Calculated results with some random noise added

Compound; Space group; System; Functional; Remark; Result
crystalline InGaZnO4, with Ga and Zn ordered in rows; -; N_O-Sn_Ga complex; approximate HSE06; -; Fermi-level-dependent binding energy at mid-gap -0.02 eV
m-ZrO2; -; Cl_O substitution paired with a F_i interstitial; approximate HSE06; F_i can rearrange into a lower defect; energy lowering upon pairing, Cl_O(+1) + F_i(-1) → Cl_O–F_i(0) 0.89 eV
wurtzite GaN; -; Si atom occupying a Ga site paired with a Sn atom occupying a Ga site; approximate HSE06; -; binding energy with the Fermi level at the valence band's top -0.35 eV
wurtzite AlN; -; Mg on Al's site next to Si on Al's site; approximate HSE06; -; binding energy with pair and constituents neutral 5.53 eV
bixbyite Y2O3; -; complex of Hf on the Y site and substitutional Zr on the Y sublattice; approximate HSE06; -; complex binding energy for total charge +1 0.08 eV
zinc-blende SiGe; -; B on the Si site paired with P on the Si site, an ordered alloy; approximate HSE06; "B_Si–P_Si(0) can rearrange into a lower defect; B_Si(-1) can rearrange into a lower defect; P_Si(+1) can rearrange into a lower defect"; binding energy of the 0 complex 0.75 eV
quartz (SiO2); P3221; F on the O sublattice immediately neighbouring substitutional Sn on the Si site; approximate HSE06; -; binding energy (attraction positive) for F_O(+1) + Sn_Si(0) → F_O–Sn_Si(+1) 0.32 eV
HfZrO4; Pc; 1NN complex of N substituting for O with Sc on the Hf sublattice, an ordered alloy; approximate HSE06; -; energy lowering upon pairing, N_O(+4) + Sc_Hf(-1) → N_O–Sc_Hf(+3) 1.62 eV
MgO; Fm-3m; F on O's site next to N on O's site; approximate HSE06; -; fixed-charge binding energy (q = +1) 0.03 eV
sphalerite-type CdTe; -; In_Cd-In_Cd complex; approximate HSE06; -; E_B (neutral) -0.13 eV
zinc-blende InP; -; Se_P-V_In complex; approximate HSE06; "Se_P–v_In(+1) can rearrange into a lower defect; Se_P–v_In can rearrange into a lower defect; v_In(0) can rearrange into a lower defect; the host may rearrange around v_In(0); v_In can rearrange into a lower defect"; binding energy when E_F lies at the valence band's top 0.13 eV
bixbyite In2O3; Ia-3; Ti substituting for In and a vacancy left by a missing In atom side by side; approximate HSE06; -; binding energy in the neutral charge state 1.43 eV
sapphire (Al2O3); -; C in place of one O atom paired with Cl in place of one O atom; approximate HSE06; "C_O–Cl_O(-1) has rearranged away from the named sites; the host may rearrange around Cl_O(-1)"; binding energy (positive if they attract) (Fermi level at the conduction band's bottom) 1.27 eV
diamond; -; substitutional Sn on the C site paired with Be on the C sublattice at nearest-neighbour distance; approximate HSE06; -; reaction energy gain for Be_C(0) + Sn_C(0) → Be_C–Sn_C(0) 5.86 eV
baddeleyite-type HfO2; -; Ca_Hf-Cu_i complex; approximate HSE06; the host may rearrange around Ca_Hf(0); binding energy of the neutral pair 6.48 eV
zinc-blende GaAs; -; O on As's site next to Si on As's site; approximate HSE06; -; neutral complex dissociation energy 1.66 eV
β-Ga2O3; C2/m; S on O's site next to interstitial O; approximate HSE06; S_O–O_i(+2) has rearranged away from the named sites; binding energy (positive if they attract) (S_O(+2) + O_i(0) → S_O–O_i(+2)) 2.87 eV
zinc-blende GaP; F-43m; Si at a site normally held by Ga directly beside substitutional N on the P site; approximate HSE06; -; binding energy (positive if they attract) (N_P(0) + Si_Ga(+1) + 2 e⁻ → N_P–Si_Ga(-1)) 0.47 eV
sphalerite ZnSe; -; 1NN complex of a single In atom replacing Zn with N occupying one Se site; approximate HSE06; -; binding energy for E_F pinned at the valence band's top 0.65 eV
rhombohedral LaAlO3; R-3c; F on O's site next to a vacancy of Al; approximate HSE06; the host may rearrange around F_O–v_Al(+1); binding energy (attraction positive) for F_O(+1) + v_Al(0) → F_O–v_Al(+1) 0.88 eV
cubic BAs; F-43m; one Be atom in place of a host B atom immediately neighbouring the B vacancy; approximate HSE06; -; binding energy (positive if they attract) (Be_B(-1) + v_B(0) + h⁺ → Be_B–v_B(0)) 0.49 eV
HfSiO4; I41/amd; Al on Si's site next to La on Hf's site; approximate HSE06; Al_Si–La_Hf can rearrange into a lower defect; binding energy of the pair in charge state -1 0.05 eV
hexagonal La2O3; P-3m1; nearest-neighbor pair of Ge at a La site and F on the O site; approximate HSE06; a level of F_O(0) may be missing; binding energy (positive if they attract) (between neutral defects) 3.03 eV
zinc-blende ZnS; -; one Cl atom in place of a host S atom and Ag at a site normally held by Zn on neighbouring sites; approximate HSE06; -; reaction energy gain for Ag_Zn(-1) + Cl_S(+1) → Ag_Zn–Cl_S(0) 0.4 eV